# Machine-learning estimates (not simulated directly)

formula  symmetry  system  theory  surface energy [J/m²]
Ba2CuTaTe5  Cmcm  (010) surface  ML-r2SCAN  0.2
tetragonal Zr<sub>3</sub>Mn<sub>4</sub>Sn<sub>3</sub>N<sub>9</sub>  No. 139  (213) surface plane  ML-PBEsol  1.2